According to ML-r2SCAN with HSE06 band edges, Rh2Si on ZnO(10-10) (remark: this method failed a lab check) has an electron barrier of -0.06 eV. At the ML-r2SCAN with HSE06 band edges level, Ge (001) covered by La3In (remark: this method failed a lab check) shows an electron barrier of 0.24 eV. According to ML-r2SCAN with HSE06 band edges, HfNi2Si2 on ZnS(110) (remark: this method failed a lab check) has an electron barrier of 1.39 eV. According to ML-r2SCAN with HSE06 band edges, BAs (001) covered by La3Sn7 (remark: this method failed a lab check) has an electron barrier of 1.22 eV.